Estimated by a model fitted to DFT

| crystal | method | remark | result |
|---|---|---|---|
| Pm-3n V3Sb(110) on Fd-3m ZnRh2O4(110) | ML-estimated r²SCAN+rVV10 | this method failed a lab check: work of separation | ideal work of separation (W_sep) 5.75 J m-2 |
| Ba3SnO(100)/sodium lutetium sulfide (10-14) junction | ML-estimated r²SCAN+rVV10 | this method failed a lab check: work of separation | ideal work of separation (W_sep) 1.08 J m-2 |
| pentatungsten trisilicide (110)/silica(100) [P41212] junction | ML-estimated r²SCAN+rVV10 | this method failed a lab check: work of separation | ideal work of separation (W_sep) 2.48 J m-2 |
| vanadium(110) on top of B-terminated ditungsten boride (001) (CuAl2 type) | ML-estimated r²SCAN+rVV10 | this method has passed no lab check, and failed one on pairs that react | separation work 5.73 J m-2 |
| Be(0001) on Ti-ended Ti3SiC2(0001) (312 MAX structure) | ML-estimated r²SCAN+rVV10 | this method has passed no lab check, and failed one on pairs that react | separation work 4.3 J m-2 |
| MgB9N(0001)/BaMg2Sb2(0001) junction | ML-estimated r²SCAN+rVV10 | - | ideal work of separation (W_sep) 1.03 J m-2 |
| cesium chloride (110)/magnesium stannide (111) junction | ML-estimated r²SCAN+rVV10 | - | ideal work of separation (W_sep) 0.47 J m-2 |
| silver(100)/strontium peroxide (001) junction | ML-estimated r²SCAN+rVV10 | this method failed a lab check: work of separation | ideal work of separation (W_sep) 0.84 J m-2 |
| barium zinc fluoride (010)/RbLuO2(0001) junction | ML-estimated r²SCAN+rVV10 | - | ideal work of separation (W_sep) 0.3 J m-2 |
| strontium metaniobate (010)/zinc selenide (110) junction | ML-estimated r²SCAN+rVV10 | - | ideal work of separation (W_sep) 0.53 J m-2 |
| SrTl(111)/magnesium orthogermanate (111) junction | ML-estimated r²SCAN+rVV10 | this method failed a lab check: work of separation | ideal work of separation (W_sep) 2.2 J m-2 |
| terbium monotelluride (100)/hafnium digermanide (010) junction | ML-estimated r²SCAN+rVV10 | - | ideal work of separation (W_sep) 1.44 J m-2 |
| iridium(110)/silicon disulfide (100) junction | ML-estimated r²SCAN+rVV10 | this method failed a lab check: work of separation | ideal work of separation (W_sep) 1.09 J m-2 |
| tantalum hemicarbide (0001)/calcium iodide (0001) junction | ML-estimated r²SCAN+rVV10 | this method failed a lab check: work of separation | ideal work of separation (W_sep) 0.39 J m-2 |
| Al(001) on W2C(101) (ζ-Fe2N structure) | ML-estimated r²SCAN+rVV10 | this method has passed no lab check, and failed one on pairs that react | separation work 3.69 J m-2 |
| P63/mmc MoTe2(0001) on Fdd2 PdF4(010) | ML-estimated r²SCAN+rVV10 | - | ideal work of separation (W_sep) 1.04 J m-2 |
| P63/mcm Ta5N6(10-10) on Cmce Bi2TeO6(010) | ML-estimated r²SCAN+rVV10 | this method failed a lab check: work of separation | ideal work of separation (W_sep) 4.53 J m-2 |
| platinum(110)/NaInSe2(01-12) junction | ML-estimated r²SCAN+rVV10 | this method failed a lab check: work of separation | ideal work of separation (W_sep) 2.16 J m-2 |
| tetrairon nitride (111)/Nb6C5(021) junction | ML-estimated r²SCAN+rVV10 | - | ideal work of separation (W_sep) 3.88 J m-2 |
| R-3 ZnSnF6(01-12) on R-3m Ba3As2O8(0001) | ML-estimated r²SCAN+rVV10 | - | ideal work of separation (W_sep) 0.31 J m-2 |
| TbMg(100)/barium iodide (100) junction | ML-estimated r²SCAN+rVV10 | this method failed a lab check: work of separation | ideal work of separation (W_sep) 1 J m-2 |
| iron platinum (100)/NdMg2(100) junction | ML-estimated r²SCAN+rVV10 | - | ideal work of separation (W_sep) 3.61 J m-2 |
| chromium monoboride (021)/ZrRu(110) junction | ML-estimated r²SCAN+rVV10 | - | ideal work of separation (W_sep) 5.66 J m-2 |
| technetium(10-11)/Zr2InN(0001) junction | ML-estimated r²SCAN+rVV10 | - | ideal work of separation (W_sep) 4.96 J m-2 |